ML estimates for materials that may not exist.

With ML-r2SCAN, we obtain for Y5TiN6 (C2/m) a bulk modulus of 185 GPa.

With ML-r2SCAN, we obtain for Lu₄Sc₉Si₂S₁₁ (#2) a bulk modulus of 93 GPa.

Calculations on Cu₂InAlTeS₃ (#1) with ML-r2SCAN yield a bulk modulus of 70 GPa.

Calculations on Cu₃MnCd₄Mo₄O₁₆ (#3) with ML-r²SCAN+U yield a bulk modulus of 129 GPa.

With ML-r²SCAN+rVV10, we obtain for Ni2Mn2Th5N9 (I4/mmm) a bulk modulus of 202 GPa.

With ML-r2SCAN, we obtain for CoSbAs (#31) a bulk modulus of 121 GPa.

Calculations on MgPt7Bi2As2 (I4/mmm) with ML-r2SCAN yield a bulk modulus of 129 GPa.

With ML-r2SCAN, we obtain for ordered Mg₀.₉₃₇₅Zn₀.₀₆₂₅Se (#111) a bulk modulus of 50.4 GPa.

Calculations on MgPd2Al3 (P6/mmm) with ML-r2SCAN yield a bulk modulus of 114 GPa.

With ML-r2SCAN, we obtain for Sc4Zr5 (R-3m) a bulk modulus of 73 GPa.

With ML-r2SCAN, we obtain for Tb₂Be₂Mn₃ (#63) a bulk modulus of 64 GPa.

Calculations on ScAl₃Ga₃Cu₆ (#65) with ML-r2SCAN yield a bulk modulus of 119 GPa.

Calculations on ScZrCu₃ (#12) with ML-r2SCAN yield a bulk modulus of 115 GPa.

With ML-r2SCAN, we obtain for Ga₂₁Bi₂₁Rh₈ (#8) a bulk modulus of 58 GPa.

With ML-r2SCAN, we obtain for Ta₂V₄GeC₂S₁₁ (#164) a bulk modulus of 41.4 GPa.

Calculations on Ba₃Be₄Si₄Bi₄O₂₁ (#31) with ML-r2SCAN yield a bulk modulus of 87 GPa.